These calculated values have been blurred a little, so none is exact

| crystal | space group | system | functional | result |
|---|---|---|---|---|
| wurtzite AlN | - | complex of Ge substituting for Al and O at a N site | approximate HSE06 | transition level below conduction band (+2/0) 2.85 eV |
| monoclinic HfO2 | P21/c | H at an interstitial site next to the Ti_Hf substitutional defect | approximate HSE06 | depth of the -2/-3 level below the CBM 0.22 eV |